beryllium sulfide (BeS) (space group No. 62), bromine interstitial, optimal growth conditions for forming the defect
functional: ML-r2SCAN+rVV10 with HSE06 band edges
remark: further charges may be stable
E_form (EF at midgap): 5.15 eV

CaUO4 (space group C2/c), Ta on U's site
functional: an ML model of the study of a defect (r2SCAN, against HSE06's band edges)
remark: further charges may be stable
defect formation energy (DFE) with EF at the center of the band gap, under defect-favoring growth conditions: 1.21 eV

Cs₂Mg₃Te₄ (space group No. 72), copper atom occupying a magnesium lattice site
functional: an ML model of the study of a defect (r2SCAN+rVV10, against HSE06's band edges, with one trapped carrier's self-interaction removed)
remark: further charges may be stable
defect formation energy (DFE) with EF at the center of the band gap, under defect-favoring growth conditions: 0.33 eV

AgBiGe2Se4 (space group Cm), interstitial Se, in the growth that favours it most
functional: ML-r2SCAN+rVV10 with HSE06 band edges
remark: further charges may be stable
E_form (EF at midgap): 1.37 eV